Estimated by a model fitted to DFT

- Fm-3m Ir(110) on F-43m AlP(100): estimated r2SCAN+rVV10 (remark: this method failed a lab check: work of separation) work per unit area to separate the interface into two free surfaces 4.13 J m⁻²
- orthorhombic ZrO2(100) with an orthorhombic SrCO3(101) overlayer: estimated r2SCAN+rVV10 work per unit area to separate the interface into two free surfaces 1.07 J m⁻²